| formula | case | functional | remark | E_form (mid-gap Fermi level, growth conditions favoring the defect) [eV] |
|---|---|---|---|---|
| chalcopyrite As2GeMg | interstitial hydrogen (H_i) | an ML model of the study of a defect (r²SCAN, against HSE06's band edges) | further charges may be stable | 1.67 |